Estimates, from a fitted model

Columns: ML-estimated energy of formation [eV/at.]; ML-estimated thermal expansion coefficient α [10⁻⁶/K]; ML-estimated Debye characteristic temperature [kelvin]; ML-estimated highest phonon frequency [cm⁻¹]
rhombohedral LiTbO2 [R-3m, no. 166] | -3.2, 11.8, 420, 602
GdClS | -2.5, 14.7, 250, 315
Ga5Si2 | -0.03, 13.7, 340, 330
VCr | -0.06, 9.1, 460, 300
HoBrO | -3.3, 16.8, 230, 517
Ba6La2In4O15 | -2.7, 11.2, 320, 645
Zr0.91Sc0.09O1.9009 | -3.8, 8.3, 580, 738
BiS0.88Se0.12I | -0.40, 22.2, 140, 286
NbAl0.77Cu1.23 | -0.27, 10.7, 370, 373
CuAs0.95P0.05O5.5H4 | -1.1, 13.0, 390, 2928
Ag3TeSe2 | -0.12, 20.5, 140, 201
Nd2Al3P5 | -1.1, 9.0, 390, 434
TlIn5Te8 | -0.41, 13.1, 150, 195
KMnBr3 | -1.6, 29.5, 150, 213
Ba2Ta2O7 | -3.3, 10.7, 350, 855
TeSi | -0.15, 11.7, 220, 359
ZrAs3 | -0.72, 11.5, 350, 261
Zn0.3Cu0.7O | -1.0, 11.1, 360, 584
EuScS3 | -2.2, 11.6, 300, 346
PtS0.02Te0.98 | -0.29, 11.7, 180, 207
orthorhombic SrYb2AgO5 [Pnma, no. 62] | -2.8, 10.8, 340, 639
K2EuF5 | -3.6, 21.5, 270, 431
Y4Al23Fe6 | -0.39, 13.1, 520, 390
InHg3 | -0.07, 36.7, 81, 101
Rb3Cd2Cl7 [I4/mmm] | -1.8, 26.1, 200, 260
ZnC6 | 0.15, 6.9, 600, 1537
Y3ErF12 | -4.4, 13.5, 410, 528
SiZn3 [Pm-3m] | 0.03, 22.1, 280, 243
Ca2YCu3O7 | -2.2, 13.5, 480, 621
rhombohedral LaDy3O6 [R-3, no. 148] | -3.9, 8.5, 370, 599
Li6Yb2Ta2TeO10 | -2.8, 13.1, 400, 790
Sr3Nb2Ge2WO13 | -2.7, 8.2, 380, 915